# Neural-network predictions (not first-principles results)

When La2ScO3 [No. 164] is calculated with ML-DFT-r2SCAN, the resistivity at 300 K is 51 μΩ cm.
When ThZr4In3GaAu2 [No. 156] is calculated with ML-DFT-r2SCAN, the resistivity at 300 K is 85 μΩ cm.
When Ti4MnN2 [No. 63] is calculated with ML-DFT-r2SCAN, the resistivity at 300 K is 43.4 μΩ cm.
We ran ML-DFT-r2SCAN on TbCo4B [No. 191] and found that its resistivity at 300 K is 32.5 μΩ cm.
When Ag13Cd3 [P-4m2] is calculated with ML-DFT-r2SCAN, the resistivity at 300 K is 3.73 μΩ cm.
We ran ML-DFT-r2SCAN on ZnGa4Al [No. 33] and found that its resistivity at 300 K is 11.7 μΩ cm.
When CaCuSn [F-43m] is calculated with ML-DFT-r2SCAN, the resistivity at 300 K is 17.0 μΩ cm.
When Sc2MgTi [No. 123] is calculated with ML-DFT-r2SCAN, the resistivity at 300 K is 62 μΩ cm.
When AgPtN [No. 187] is calculated with ML-DFT-r2SCAN, the resistivity at 300 K is 13.4 μΩ cm.
We ran ML-DFT-r2SCAN on Ge6Si3O2 [No. 127] and found that its resistivity at 300 K is 41.7 μΩ cm.
We ran ML-DFT-r2SCAN on ScP [No. 225] and found that its resistivity at 300 K is 16.6 μΩ cm.
When Cr3VBeLi7 [No. 156] is calculated with ML-DFT-r2SCAN, the resistivity at 300 K is 35.4 μΩ cm.
We ran ML-DFT-r2SCAN on ordered Cr2MgGa0.5Al0.5 [No. 160] and found that its resistivity at 300 K is 62 μΩ cm.
When Ni3Al2Si4 [Imm2] is calculated with ML-DFT-r2SCAN, the resistivity at 300 K is 10.5 μΩ cm.
When Th3Sc6Ga6Ir2Ru4 [No. 1] is calculated with ML-DFT-r2SCAN, the resistivity at 300 K is 126 μΩ cm.
When Rh2In3 [No. 139] is calculated with ML-DFT-r2SCAN, the resistivity at 300 K is 15.0 μΩ cm.
We ran ML-DFT-r2SCAN on Hf2CaC [No. 194] and found that its resistivity at 300 K is 26.6 μΩ cm.
We ran ML-PBEsol with spin–orbit coupling on Zn5Ag14Pt21 [No. 143] and found that its resistivity at 300 K is 16.1 μΩ cm.
When RuGa [No. 221] is calculated with ML-DFT-r2SCAN, the resistivity at 300 K is 9.5 μΩ cm.
When NiW3Zn4 [Pm] is calculated with ML-DFT-r2SCAN, the resistivity at 300 K is 30.3 μΩ cm.
When Y5Ru2Ga [I4/mcm] is calculated with ML-DFT-PBEsol, the resistivity at 300 K is 128 μΩ cm.
We ran ML-DFT-r2SCAN on Ti3Ni2C4 [No. 166] and found that its resistivity at 300 K is 35.5 μΩ cm.
When Zr6Zn6N [No. 227] is calculated with ML-DFT-r2SCAN, the resistivity at 300 K is 181 μΩ cm.
We ran ML-DFT-PBEsol on V5Si6 [No. 65] and found that its resistivity at 300 K is 45.6 μΩ cm.
When SrVOSe2 [No. 12] is calculated with ML-DFT-r2SCAN, the resistivity at 300 K is 117 μΩ cm.
When Y4Ir3Rh6Se25 [No. 12] is calculated with ML-DFT-r2SCAN, the resistivity at 300 K is 244 μΩ cm.
We ran ML-PBEsol with spin–orbit coupling on CoRh6Pt2 [No. 12] and found that its resistivity at 300 K is 24.2 μΩ cm.
When Al6C2N [No. 136] is calculated with ML-DFT-r2SCAN, the resistivity at 300 K is 19.3 μΩ cm.
When Ti2Ga3Co3 [No. 74] is calculated with ML-DFT-r2SCAN, the resistivity at 300 K is 44.5 μΩ cm.
When La2NiGe3 [P6/mmm] is calculated with ML-DFT-PBEsol, the resistivity at 300 K is 52 μΩ cm.
We ran ML-DFT-r2SCAN on LiNiLa2 [No. 225] and found that its resistivity at 300 K is 57 μΩ cm.
When Ti4ZnIn2N [P41] is calculated with ML-DFT-r2SCAN, the resistivity at 300 K is 73 μΩ cm.